Task: estimate the ML-HSE06 + SOC result for Si0.375Ge0.625/Si0.46875Ge0.40625Sn0.125 on Si0.59Ge0.41(001) (remark: this method failed a lab check).
Answer: valence band offset of Si0.375Ge0.625 with respect to Si0.46875Ge0.40625Sn0.125 -0.19 eV

Task: estimate the ML-HSE06 + SOC result for SiGe (Ge content 50%)/SiGe (Ge content 9.375%) grown on Si(001) (remark: this method failed a lab check).
Answer: valence band offset of Si0.5Ge0.5 with respect to Si0.90625Ge0.09375 0.43 eV

Q: What does ML-HSE06 + SOC give for GaAsP (P content 37.5%)/GaAs grown on In0.3125Ga0.6875As(001) (remark: this method failed a lab check)?
A: The valence band offset of GaAs0.625P0.375 with respect to GaAs is -0.07 eV.

Q: What does ML-HSE06 + SOC give for MgZnO (Mg content 25%)/InAlN (In content 25%) grown on GaN(10−10) (remark: this method failed a lab check)?
A: The valence band offset of Mg0.25Zn0.75O with respect to In0.25Al0.75N is 0.07 eV.

Task: estimate the ML-HSE06 + SOC result for Ge/Cd0.0625Mg0.9375S0.9375Te0.0625 grown on GaAs(110) (remark: this method failed a lab check).
Answer: valence band offset of Ge with respect to Cd0.0625Mg0.9375S0.9375Te0.0625 2.40 eV

Q: What does ML-HSE06 + SOC give for MgSeTe (Te content 25%)/In0.125Al0.625Ga0.25As0.3125Sb0.6875 grown on InP(001) (remark: this method failed a lab check)?
A: The valence band offset of MgSe0.75Te0.25 with respect to In0.125Al0.625Ga0.25As0.3125Sb0.6875 is -1.65 eV.

Task: estimate the ML-HSE06 + SOC result for InAsP (P content 43.75%)/In0.8125Al0.1875As0.25P0.75 grown on GaAs(001) (remark: this method failed a lab check).
Answer: valence band offset of InAs0.5625P0.4375 with respect to In0.8125Al0.1875As0.25P0.75 0.37 eV

Q: What does ML-HSE06 + SOC give for InGaP (In content 93.75%)/GaAsSb (Sb content 25%) grown on GaP(001) (remark: this method failed a lab check)?
A: The valence band offset of In0.9375Ga0.0625P with respect to GaAs0.75Sb0.25 is -0.74 eV.

Task: estimate the ML-HSE06 + SOC result for GaPSb (Sb content 62.5%)/AlGaAs (Al content 25%) grown on GaAs(001) (remark: this method failed a lab check).
Answer: valence band offset of GaP0.375Sb0.625 with respect to Al0.25Ga0.75As 0.82 eV

Q: What does ML-HSE06 + SOC give for GaP/AlAs grown on GaAs(001) (remark: this method failed a lab check)?
A: The valence band offset of GaP with respect to AlAs is 0.30 eV.

Q: What does ML-HSE06 + SOC give for CdS/Cd0.375Mg0.625S0.75Se0.25 grown on Ge(001) (remark: this method failed a lab check)?
A: The valence band offset of CdS with respect to Cd0.375Mg0.625S0.75Se0.25 is 0.25 eV.

Q: What does ML-HSE06 + SOC give for In0.1875Al0.375Ga0.4375As/InAlP (In content 12.5%) grown on InP(001) (remark: this method failed a lab check)?
A: The valence band offset of In0.1875Al0.375Ga0.4375As with respect to In0.125Al0.875P is 0.48 eV.

Task: estimate the ML-HSE06 + SOC result for GaAs/GaAsP (P content 37.5%) grown on Si0.75Ge0.25(001) (remark: this method failed a lab check).
Answer: valence band offset of GaAs with respect to GaAs0.625P0.375 0.22 eV

Q: What does ML-HSE06 + SOC give for AlAsSb (Sb content 75%)/GaSb grown on AlSb(001) (remark: this method failed a lab check)?
A: The valence band offset of AlAs0.25Sb0.75 with respect to GaSb is -0.52 eV.

Q: What does ML-HSE06 + SOC give for Al0.8125Ga0.1875P/Al0.5Ga0.5P on InP(001) (remark: this method failed a lab check)?
A: The valence band offset of Al0.8125Ga0.1875P with respect to Al0.5Ga0.5P is -0.17 eV.

Task: estimate the ML-HSE06 + SOC result for In0.8125Ga0.1875As0.0625P0.9375/AlGaSb (Al content 31.25%) grown on InP(001) (remark: this method failed a lab check).
Answer: valence band offset of In0.8125Ga0.1875As0.0625P0.9375 with respect to Al0.3125Ga0.6875Sb -1.06 eV

Task: estimate the ML-HSE06 + SOC result for Mg0.125Cd0.125Zn0.75O/GaN grown on AlN(0001) (remark: this method failed a lab check).
Answer: valence band offset of Mg0.125Cd0.125Zn0.75O with respect to GaN 0.08 eV

Task: estimate the ML-HSE06 + SOC result for InAsSb (Sb content 12.5%)/GaAsSb (Sb content 93.75%) grown on In0.75Al0.25As(001) (remark: this method failed a lab check).
Answer: valence band offset of InAs0.875Sb0.125 with respect to GaAs0.0625Sb0.9375 -0.41 eV

Task: estimate the ML-HSE06 + SOC result for InGaSb (In content 12.5%)/Al0.625Ga0.375As0.75Sb0.25 grown on In0.5Ga0.5As(001) (remark: this method failed a lab check).
Answer: valence band offset of In0.125Ga0.875Sb with respect to Al0.625Ga0.375As0.75Sb0.25 0.95 eV

Q: What does ML-HSE06 + SOC give for Al0.375Ga0.625As0.9375P0.0625/AlAs grown on GaAs(001) (remark: this method failed a lab check)?
A: The valence band offset of Al0.375Ga0.625As0.9375P0.0625 with respect to AlAs is 0.35 eV.

Q: What does ML-HSE06 + SOC give for InAs/GaAs0.4375P0.1875Sb0.375 on InP(110) (remark: this method failed a lab check)?
A: The valence band offset of InAs with respect to GaAs0.4375P0.1875Sb0.375 is -0.13 eV.

Task: estimate the ML-HSE06 + SOC result for Hg0.1875Zn0.8125S0.8125Te0.1875/SiGe (Ge content 71.875%) grown on Ge(110) (remark: this method failed a lab check).
Answer: valence band offset of Hg0.1875Zn0.8125S0.8125Te0.1875 with respect to Si0.28125Ge0.71875 -1.14 eV

Task: estimate the ML-HSE06 + SOC result for In0.0625Al0.125Ga0.8125N/In0.125Al0.75Ga0.125N grown on Al0.625Ga0.375N(0001) (remark: this method failed a lab check).
Answer: valence band offset of In0.0625Al0.125Ga0.8125N with respect to In0.125Al0.75Ga0.125N 0.40 eV

Task: estimate the ML-HSE06 + SOC result for In0.375Ga0.625As0.8125Sb0.1875/In0.125Al0.4375Ga0.4375As on GaSb(110) (remark: this method failed a lab check).
Answer: valence band offset of In0.375Ga0.625As0.8125Sb0.1875 with respect to In0.125Al0.4375Ga0.4375As 0.24 eV

Q: What does ML-HSE06 + SOC give for AlGaAs (Al content 68.75%)/AlAsP (P content 50%) grown on AlP(001) (remark: this method failed a lab check)?
A: The valence band offset of Al0.6875Ga0.3125As with respect to AlAs0.5P0.5 is 0.53 eV.

Q: What does ML-HSE06 + SOC give for In0.75Ga0.25As0.875Sb0.125/Al0.625Ga0.375As0.5625Sb0.4375 on GaSb(001) (remark: this method failed a lab check)?
A: The valence band offset of In0.75Ga0.25As0.875Sb0.125 with respect to Al0.625Ga0.375As0.5625Sb0.4375 is -0.02 eV.

Task: estimate the ML-HSE06 + SOC result for InAs/GaAs0.3125P0.1875Sb0.5 grown on GaAs(001) (remark: this method failed a lab check).
Answer: valence band offset of InAs with respect to GaAs0.3125P0.1875Sb0.5 -0.19 eV

Q: What does ML-HSE06 + SOC give for In0.8125Al0.125Ga0.0625P/AlGaAs (Al content 43.75%) grown on InP(001) (remark: this method failed a lab check)?
A: The valence band offset of In0.8125Al0.125Ga0.0625P with respect to Al0.4375Ga0.5625As is -0.39 eV.

Task: estimate the ML-HSE06 + SOC result for AlP0.375Sb0.625/In0.75Ga0.25P on AlAs0.9375P0.0625(001) (remark: this method failed a lab check).
Answer: valence band offset of AlP0.375Sb0.625 with respect to In0.75Ga0.25P 0.69 eV

Q: What does ML-HSE06 + SOC give for In0.8125Ga0.1875As0.6875P0.3125/Al0.0625Ga0.9375As0.4375Sb0.5625 grown on GaAs(001) (remark: this method failed a lab check)?
A: The valence band offset of In0.8125Ga0.1875As0.6875P0.3125 with respect to Al0.0625Ga0.9375As0.4375Sb0.5625 is -0.57 eV.

Q: What does ML-HSE06 + SOC give for In0.5625Ga0.4375As/Zn0.375Mg0.625Te on InAs(001) (remark: this method failed a lab check)?
A: The valence band offset of In0.5625Ga0.4375As with respect to Zn0.375Mg0.625Te is 0.56 eV.

Task: estimate the ML-HSE06 + SOC result for Zn0.5625Cd0.4375S0.3125Se0.6875/In0.125Ga0.875As on GaAs(001) (remark: this method failed a lab check).
Answer: valence band offset of Zn0.5625Cd0.4375S0.3125Se0.6875 with respect to In0.125Ga0.875As -0.99 eV